ML estimates for real and hypothetical materials:

When GaY₂LaO₆ (space group P2₁, no. 4) is calculated with ML-r²SCAN, the predicted least direct gap is 4.59 eV.
When V₂NaRbS₃O₁₃ (space group P2₁, no. 4) is calculated with ML-r²SCAN, the predicted least direct gap is 1.02 eV.